Surrogate-model predictions

ML-r2SCAN+rVV10 gives Pnma SrGd2O4(100) on P-3m1 CaZn2P2(0001) an interfacial work of separation of 0.7 J m-2. ML-r2SCAN+rVV10 gives P312 SrGeTeO6(0001) on R-3m B(10-11) an interfacial work of separation of 0.6 J m-2. ML-r2SCAN+rVV10 gives Fm-3m Pt(111) on top of R32 Ni3S2(10-11) an interfacial work of separation of 2.43 J m-2. ML-r2SCAN+rVV10 gives P63/mmc MnBi(10-10) on top of F-43m CuI(100) (remark: this method failed a lab check: work of separation) an interfacial work of separation of 0.86 J m-2. ML-r2SCAN+rVV10 gives Im-3m Nb(110) on top of P4/mmm BaNb4O6(100) an interfacial work of separation of 3.31 J m-2. ML-r2SCAN+rVV10 predicts that Pm-3m RuAl(100) on top of P-1 CaGe2O5(010) (remark: this method failed a lab check: work of separation) has an interfacial work of separation of 1.79 J m-2. ML-r2SCAN+rVV10 gives I-42m Cu2CdSiTe4(110) on top of I-42m Cu2CdGeTe4(110) an interfacial work of separation of 1.21 J m-2. ML-r2SCAN+rVV10 predicts that P42/mnm MnO2(110) on top of P-4m2 CdZnTe2(112) [zincblende (110)] has an interfacial work of separation of 1.05 J m-2. ML-r2SCAN+rVV10 gives P-3m1 SrMg2Sb2(0001) on top of Fm-3m GeTe(111) an interfacial work of separation of 0.54 J m-2. ML-r2SCAN+rVV10 predicts that P63mc ZnO(11-20) on top of P2/c InTaO4(110) has an interfacial work of separation of 1.12 J m-2. ML-r2SCAN+rVV10 predicts that Im-3m Fe(110) on top of Fm-3m ZrO2(110) (remark: this method failed a lab check: work of separation) has an interfacial work of separation of 1.79 J m-2. ML-r2SCAN+rVV10 gives I-42d AgInSe2(101) on top of Fm-3m BaF2(110) an interfacial work of separation of 0.44 J m-2.